Machine-learning estimates, not calculations

- Pm-3m SrMg(100) on P63/mmc Pt2B(0001): surrogate r2SCAN+rVV10 ideal work of separation 3.13 J/m²
- hexagonal ZrB2(0001) on top of orthorhombic AgCuS(010): surrogate r2SCAN+rVV10 (remark: this method failed a lab check: work of separation) ideal work of separation 3.22 J/m²
- tetragonal TiAlN2(110) [rock salt (100)] on top of cubic SiC2N4(100): surrogate r2SCAN+rVV10 (remark: this method failed a lab check: work of separation) ideal work of separation 1.48 J/m²
- Pm-3m NiAl(110) on Fd-3m Lu2Ti2O7(110): surrogate r2SCAN+rVV10 (remark: this method failed a lab check: work of separation) ideal work of separation 0.91 J/m²
- orthorhombic Ag3PSe4(010) on top of cubic ZnSe(111)A: surrogate r2SCAN+rVV10 ideal work of separation 0.49 J/m²
- hexagonal Mg(0001) on top of orthorhombic Hf3AlN(001): surrogate r2SCAN+rVV10 ideal work of separation 2.29 J/m²
- orthorhombic Ir2Si(100) on top of PbFCl-type LaSF(101): surrogate r2SCAN+rVV10 (remark: this method failed a lab check: work of separation) ideal work of separation 1.82 J/m²
- cubic LaNi2(111) on top of cubic BaS(100): surrogate r2SCAN+rVV10 (remark: this method failed a lab check: work of separation) ideal work of separation 0.96 J/m²
- hexagonal AuSn(10-10) on top of orthorhombic GeS(100): surrogate r2SCAN+rVV10 (remark: this method failed a lab check: work of separation) ideal work of separation 0.48 J/m²
- tetragonal TiAl3(112) on top of stannite Ag2ZnSnS4(103): surrogate r2SCAN+rVV10 (remark: this method failed a lab check: work of separation) ideal work of separation 1.86 J/m²
- cubic NbO(110) on top of L12 ThRh3(100): surrogate r2SCAN+rVV10 ideal work of separation 3.69 J/m²
- cubic BaSnO3(100) on top of cubic CdSe(110): surrogate r2SCAN+rVV10 ideal work of separation 0.99 J/m²
- P4/mmm MnPd(110) on Pnma Ir2Si(010): surrogate r2SCAN+rVV10 ideal work of separation 3.67 J/m²
- hexagonal GaS(0001) on top of rhombohedral RbSmS2(0001): surrogate r2SCAN+rVV10 ideal work of separation 0.18 J/m²
- bcc W(111) on top of cubic YMg(111): surrogate r2SCAN+rVV10 ideal work of separation 3.49 J/m²
- hexagonal Tc(10-10) on top of orthorhombic Ba2ZnBi2(010): surrogate r2SCAN+rVV10 (remark: this method failed a lab check: work of separation) ideal work of separation 1.58 J/m²